Task: estimate the ML-r2SCAN result for K2CdBr4 (Pnma).
Answer: B_0 12 GPa